Predictions of a model fitted to DFT for possibly hypothetical materials.

According to ML-HSE06, a-La2O3–SiO2–Ta2O5–SrO (27 mol% La2O3, 46.8 mol% SiO2, 14.9 mol% Ta2O5, 11.3 mol% SrO) (remark: a learned potential made the glass) has an estimated band gap including tail states of 5.4 eV.
According to ML-r2SCAN, ZnSn2Cl3F3 in P1 has an electron band mass of 1.0 m_0.
According to ML-HSE06+D3, Sr6Al5InGa2O18 in C2 has an estimated band gap Eg of 5.2 eV.
At the ML model of a dielectric-dependent hybrid + SOC level, a β-(Al0.25Ga0.75)2O3/β-Al0.5In0.5GaO3 heterostructure, (−201) orientation, at the in-plane lattice constant of β-Al0.75In0.5Ga0.75O3 (remark: this method failed a lab check) shows a barrier height for holes going from the first layer to the second layer of -0.3 eV.